Estimated by a model fitted to DFT

Calculations on a nearest-neighbor pair of substitutional La on the Hf sublattice and a F_O substitution in monoclinic HfO2 (space group P21/c) with surrogate HSE06 (remark: shallow levels aren't counted) yield a +1/0 thermodynamic level (from VBM) of 0.51 eV.